Estimated by a model fitted to DFT

surrogate HSE06 run on monoclinic HfO2 (space group P21/c), substitutional iron on the hafnium sublattice beside substitutional calcium on the hafnium sublattice finished: binding energy evaluated at mid-gap = -0.24 eV